Estimated by a model fitted to DFT

{"compound": "InGaZnO4", "space_group": "P2/m", "system": "interstitial Ta atoms in the +1 charge state, ordered crystalline", "method": "estimated HSE06", "hopping barrier for long-range diffusion [eV]": 0.97}
{"compound": "CaF2", "space_group": "Fm-3m", "system": "-1 state of As atom at an interstitial site, fluorite-type", "method": "ML-predicted HSE06", "activation energy for migration [eV]": 0.65}